Estimated by a model fitted to DFT

wurtzite GaN, substitutional carbon on the nitrogen sublattice next to substitutional yttrium on the gallium sublattice by estimated HSE06 (remark: shallow levels aren't counted) -> +5/+3 charge-state transition energy above the VBM 0.03 eV
4H-SiC [P63mc], titanium on the silicon site beside a H_C substitution by ML-predicted HSE06 -> binding energy (attraction positive) for H_C(+1) + Ti_Si(0) → H_C–Ti_Si(+1) 0.85 eV
tungstenite (WS2) [P63/mmc], Cd substituting for W next to Cd occupying one W site by ML-estimated HSE06 -> energy lowering upon pairing, Cd_W(-1) + Cd_W(-1) → Cd_W–Cd_W(-2) 0.47 eV
zinc-blende GaP, complex of Re in place of one Ga atom and a P atom at an interstitial site by ML-predicted HSE06 (remark: shallow levels aren't counted) -> thermodynamic charge transition level (+1/0) from the valence band 0.94 eV
AlAs [F-43m], interstitial W, q = 0, zinc-blende by surrogate HSE06 -> kinetic barrier to long-range diffusion 1.63 eV
β-Ga2O3, complex of an interstitial Be atom and one S atom in place of a host O atom at nearest-neighbour separation by ML-predicted HSE06 (remark: shallow levels aren't counted) -> transition level above valence band (+4/+2) 1.1 eV
monoclinic HfO2, Hf_O substitution paired with substitutional Y on the Hf sublattice by ML-predicted HSE06 (remark: shallow levels aren't counted) -> (+1/0) level measured from the valence band maximum 3.88 eV
θ-Al2O3 [C2/m], complex of substitutional K on the Al sublattice and N replacing an O atom by estimated HSE06 (remark: shallow levels aren't counted) -> transition level for +1/0 relative to the VBM 2.07 eV
zinc-blende SiGe, Al_Si substitutional defect adjacent to substitutional In on the Ge site, an ordered alloy by ML-HSE06 (remark: shallow levels aren't counted) -> transition level above valence band (0/-1) 0.18 eV
zinc-blende InP, Cl on the P sublattice adjacent to C at a site normally held by P by ML-HSE06 -> binding energy (positive if they attract) (C_P(-1) + Cl_P(+2) → C_P–Cl_P(+1)) 0.6 eV
molybdenite (MoS2) [P63/mmc], Zn occupying one Mo site in the first coordination shell of an extra N atom between lattice sites by estimated HSE06 (remark: shallow levels aren't counted) -> transition level above valence band (+1/0) 0.01 eV
wurtzite ZnO [P63mc], C on O's site next to Mg on Zn's site by ML-estimated HSE06 (remark: shallow levels aren't counted) -> position of the +4/+2 level above the VBM 0.46 eV
zircon-type HfSiO4, Zr on the Hf site beside Ni at a Hf site by ML-predicted HSE06 (remark: shallow levels aren't counted) -> transition level above valence band (-1/-2) 2.01 eV
monoclinic ZrO2 [P21/c], N on O's site next to interstitial vanadium (V, which isn't a vacancy) by estimated HSE06 (remark: shallow levels aren't counted) -> (+6/+5) CTL above the VBM 1.04 eV
germanium, In_Ge-Pd_Ge pair by ML-estimated HSE06 -> binding energy of the -1 complex 0.44 eV
c-In2O3, Sc occupying one In site paired with interstitial N at nearest-neighbour distance by ML-HSE06 (remark: shallow levels aren't counted) -> +2/+1 ionization level above the VBM 1.31 eV
diamond cubic Si [Fd-3m], nearest-neighbour pair of an extra Cl atom between lattice sites and Ge occupying one Si site by estimated HSE06 -> binding energy at E_F = the conduction band's bottom -0.05 eV
Hf0.5Zr0.5O2 in hafnia's polar orthorhombic form, with Hf and Zr in alternate (001) planes, interstitial K next to interstitial Na by ML-predicted HSE06 (remark: shallow levels aren't counted) -> +2/0 charge-state transition energy above the VBM 5.05 eV
LaAlO3, interstitial Br atoms in charge state +1, rhombohedral by surrogate r2SCAN -> migration enthalpy 1.5 eV
BN [F-43m], complex of an Ag atom occupying a B site and O replacing a N atom by ML-predicted HSE06 -> binding energy evaluated at the conduction band's bottom 2.56 eV
rutile GeO2, Te substituting for O beside Sb at a Ge site by surrogate HSE06 (remark: shallow levels aren't counted) -> ε(+5/+3) measured down from the conduction band edge 3.58 eV
zinc-blende GaAs, As on the Ga site next to Y at a Ga site by ML-HSE06 (remark: shallow levels aren't counted) -> +1/0 thermodynamic level (from VBM) 0.75 eV
ZnTe [F-43m], Cu_Zn-Li_i complex by estimated HSE06 -> binding energy evaluated at mid-gap 0.52 eV
diamond, 1NN complex of a single C vacancy with Re on the C sublattice by ML-estimated HSE06 -> binding energy for E_F pinned at the valence band's top 5.68 eV